formula  space group  case  functional  remark  (0/-) defect level above the top of the valence band [eV]
S₁₅H₁₃F  Cc, No. 9  V_{H} center  ML-DFT-HSE06  further charges may be stable  2.21
Ba₂C₃  Cmce, No. 64  Pd_{C} center  ML-DFT-HSE06  further charges may be stable  1.05
double perovskite Ba₂CaTeO₆  -  K_{Ba} center  ML-DD-RSH-CAM  further charges may be stable  1.62
Al2Se3  Cc  Cl on Se's site  ML-r2SCAN with HSE06 band edges  further charges may be stable  2.39
MgSrSe₂  Cm, No. 8  Li_{Sr} center  ML-r2SCAN+rVV10 with HSE06 band edges  further charges may be stable  0.72
C₇H₈Cl₂O₄  C2, No. 5  Zr_{C} center  ML-DD-RSH-CAM  further charges may be stable  6.01
Li4GeO4  Cmcm  Hf on O's site  ML-DFT-HSE06  further charges may be stable  5.00
GaAl3Sb4  P-43m  V on Al's site  ML-r2SCAN+rVV10 with HSE06 band edges  further charges may be stable  0.96